A machine-learned model estimated all of the following values to approximate the stated functional; they are not calculations or measurements. Some random noise has been added.

With ML-HSE06, the binding energy (neutral pair relative to its separate neutral parts, positive if bound) for the nearest-neighbour configuration of Co occupying one Ge site and an interstitial F atom in SiGe, ordered as zinc blende (the real alloy is random) is 0.7 eV.
ML-r2SCAN | one Zr atom in an interstitial position where LaGe meets Si(110) (remark: an idealized interface) | segregation energy per dopant atom | -2.15 eV
In ML-HSE06, the binding energy (separated minus paired, all defects neutral) associated with TiO2 (P42/mnm) containing an extra Al atom between lattice sites and an interstitial vanadium atom as nearest neighbours is -0.7 eV.
For Se occupying one Si site in the interfacial region of Pd/Si(001) (remark: an idealized interface), the interface segregation energy (referenced to the dopant inside the semiconductor, negative if the best interface site attracts it) at the ML-r2SCAN level of theory is -2.3 eV.
For Ti-ended Ti2AlC(0001) (211 MAX structure) covered first with a sheet density of 8.3e14 Si atoms per cm² and then with Ca(111) (remark: not checked against measurements), ML-r2SCAN gives the relaxed work of adhesion as 2.3 J/m².
Question: For the Sb(0001)/CoSi2(110) (fluorite structure) stack with H at a coverage of 1.14 ML between the layers (remark: this method has passed no lab check, and failed one on pairs that react), what is the work of separation (relaxed, with the impurity staying on whichever surface gives the lower energy) in ML-r2SCAN+rVV10? Answer: 0.9 J/m².
ML-r2SCAN+rVV10 relaxed work of adhesion for Sn(100) on lithium niobate-type LiTaO3(11-20) with 2.5 Si atoms per square nanometre where the two meet (remark: this method failed a lab check: a work of adhesion's change between two substrates): about 0.5 J/m².
If ML-r2SCAN+rVV10 is used for Sn(100) on tugarinovite-type MoO2(010) with 14.0 atoms/nm² of B where the two meet (remark: this method has passed no lab check, and failed one on pairs that react), the resulting relaxed separation work is about 1.17 J/m2.
The pair binding energy (energy of the isolated neutral defects minus that of the neutral pair) for one Ag atom in place of a host Ge atom as a nearest neighbour of an interstitial C atom in germanium, according to ML-HSE06, is 1.4 eV.
With ML-HSE06, the incremental interstitial binding energy for silicon containing one N atom in an interstitial position attached to a complex of one vacancy and one Sb on adjoining lattice sites (remark: all defects neutral) is 3.9 eV.
